{"compound": "amorphous As22Al10Te45Ga23", "method": "an ML model of a learned potential", "density [g/cm³]": 4.9}
{"compound": "NiBi7B8Br5", "space_group": "Cmcm", "method": "ML-DFT-r2SCAN", "predicted band gap [eV]": 0.5}
{"compound": "niobium indium carbide Nb₂In₂C", "space_group": "P6₃/mmc", "method": "ML-r2SCAN+rVV10", "bulk modulus [GPa]": 132}
{"compound": "CaCo2SiN4", "space_group": "I-42m", "system": "Si on Co's site", "method": "ML-DFT-HSE06", "remark": "further charges may be stable", "transition level above valence band (+1/0) [eV]": 1.7}
{"compound": "LuGeO₃Br", "space_group": "C2/m", "method": "ML-DFT-r2SCAN", "mean lattice thermal conductivity with one isotope of each element at 300 K by the Boltzmann equation in r2SCAN [W/(m K)]": 4}
{"compound": "a-Ge₁₆Sn₉Se₇₅", "method": "ML-r2SCAN with HSE06's shift", "remark": "a learned potential made the glass; this method failed a lab check", "predicted Tauc gap [eV]": 1.5}
{"compound": "cesium iron molybdenum oxide CsFe₃Mo₂O₁₁", "space_group": "P321", "method": "ML-r2SCAN+U", "remark": "without LO-TO splitting", "top optical phonon [cm⁻¹]": 967}
{"compound": "amorphous SiO₂/HfO₂ stack with an oxide layer whose cations are 75% actinium and 25% lead", "method": "ML-DFT-r2SCAN", "remark": "a learned potential made the glass; this method failed a lab check; the HfO2 is largely crystalline", "threshold shift [V]": -0.76}
{"compound": "SrHgAsF", "space_group": "P4/nmm", "method": "ML-DFT-r2SCAN", "mean lattice thermal conductivity with one isotope of each element at 300 K by the Boltzmann equation in r2SCAN [W/(m K)]": 1.6}
{"compound": "Dy/SiGe(100)", "method": "ML-r2SCAN with HSE06 band edges", "remark": "this method failed a lab check; 4f levels left out", "electron barrier [eV]": 0.2}
{"compound": "samarium manganese titanium oxide Sm₂MnTiO₆", "space_group": "P2₁/c", "method": "ML-r2SCAN+U", "remark": "without LO-TO splitting", "top optical phonon [cm⁻¹]": 670}
{"compound": "AgGaS₂(101) (I4̄2d) with a CoSi₂(110) (Fm3̄m) overlayer", "method": "ML-r2SCAN+rVV10", "remark": "this method failed a lab check", "work of separation [J/m²]": 1.4}
{"compound": "lanthanum copper sulfide LaCu₂S₂", "space_group": "Pnma", "system": "(100)-oriented surface, from the bulk band edges", "method": "ML-DFT-r2SCAN", "ionization potential [eV]": 4.0}
{"compound": "Sr5Y8Mn4O21", "space_group": "I4/m", "method": "ML-DFT-r2SCAN", "energy of formation [eV per atom]": -3.2}
{"compound": "Im-3m V(110) on C2/c Nb2O5(100)", "method": "ML-r2SCAN+rVV10 with HSE06 band edges", "remark": "this method failed a lab check", "electron barrier [eV]": 0.3}
{"compound": "zirconium cobalt boride ZrCoB₄", "space_group": "Pbam", "method": "ML-DFT-r2SCAN", "bulk modulus [GPa]": 253}